ML-r2SCAN+rVV10 gives Fr₃AsTe₃ (space group C2/c, monoclinic) (temperature: 300) a mean lattice thermal conductivity with one isotope of each element at 300 K by the Boltzmann equation in r2SCAN of 0.240 W/(m K). ML-r2SCAN gives InTiTaO₆ (space group P1̄, triclinic) (at a temperature of 300 K) an isotopically pure lattice thermal conductivity of 5.9 W/(m K). ML-r2SCAN predicts that Sc₄Si₃O₁₂ (space group P1̄, triclinic) (at a temperature of 300 K) has an isotopically pure lattice thermal conductivity of 4.1 W/(m K). ML-r2SCAN+rVV10 predicts that RaSr₂Bi₂ (space group P3̄m1, trigonal) (at a temperature of 300 K) has an isotopically pure lattice thermal conductivity of 1.62 W/(m K). ML-r2SCAN gives Sn₆SiO₈ (space group P6₃mc, hexagonal) a mean lattice thermal conductivity with one isotope of each element at 300 K by the Boltzmann equation in r2SCAN of 1.94 W/(m K). ML-r2SCAN predicts that Al₁₈Si₄AgAs₄P₁₇ (space group I4̄2m, tetragonal) (at a temperature of 300 K) has an isotopically pure lattice thermal conductivity of 13.0 W/(m K). ML-r2SCAN predicts that Na₂ZnS₂ (space group R3̄, rhombohedral) has a mean lattice thermal conductivity with one isotope of each element at 300 K by the Boltzmann equation in r2SCAN of 1.40 W/(m K). ML-r2SCAN predicts that ZnHf(BO₃)₂ (space group R3̄, rhombohedral) (at a temperature of 300 K) has an isotopically pure lattice thermal conductivity of 6.0 W/(m K). ML-r2SCAN predicts that LaBiO₃ (space group R3c, rhombohedral) has a mean lattice thermal conductivity with one isotope of each element at 300 K by the Boltzmann equation in r2SCAN of 2.43 W/(m K). ML-r2SCAN predicts that InSbTeSe₂ (space group P1̄, triclinic) (temperature: 300) has a mean lattice thermal conductivity with one isotope of each element at 300 K by the Boltzmann equation in r2SCAN of 0.78 W/(m K). ML-r2SCAN+rVV10 gives Co₃P₂O₈ (space group C2, monoclinic) (at a temperature of 300 K) an isotopically pure lattice thermal conductivity of 3.4 W/(m K). ML-r2SCAN predicts that C₁₄H₁₁ClO₂ (space group P1̄, triclinic) (at a temperature of 300 K) has an isotopically pure lattice thermal conductivity of 1.50 W/(m K). ML-r2SCAN+rVV10 predicts that LaRhSO₆ (space group P3̄1c, trigonal) has a mean lattice thermal conductivity with one isotope of each element at 300 K by the Boltzmann equation in r2SCAN of 6.7 W/(m K). ML-r2SCAN predicts that KAlTe₂ (space group I4̄2d, tetragonal) (temperature: 300) has a mean lattice thermal conductivity with one isotope of each element at 300 K by the Boltzmann equation in r2SCAN of 0.58 W/(m K). ML-r2SCAN+rVV10 gives InB3S4 (space group P63/mmc) a mean lattice thermal conductivity with one isotope of each element at 300 K by the Boltzmann equation in r2SCAN of 13.2 W/(m K). ML-r2SCAN gives LaYGa₂O₆ (space group Pmc2₁, orthorhombic) (at a temperature of 300 K) an isotopically pure lattice thermal conductivity of 5.1 W/(m K).